Estimates from a network trained on simulations for possibly hypothetical materials:

When amorphous C95B5 at 3.311 g/cm³ is calculated with ML-r2SCAN+rVV10 (remark: a learned potential made the glass), the formation energy is 0.57 eV atom⁻¹.
When migration of the silver interstitial in AgAlMg$_{2}$S$_{4}$ (space group I-42m, tetragonal) (ion charge: 1, path: the easiest) is calculated with ML-r2SCAN on a learned potential's paths, the migration energy barrier is 0.20 eV.